Machine-learning estimates, not calculations

Task: estimate the ML-predicted r²SCAN+rVV10 result for AlB2-type ThNi2(10-10) on cubic LaCd(110).
Answer: work of separation 2.9 J/m²

Task: estimate the ML-predicted r²SCAN+rVV10 result for Ir(001) deposited on BaF2(110) (remark: this method failed a lab check: a work of adhesion's change between two substrates).
Answer: work of separation 0.56 J/m²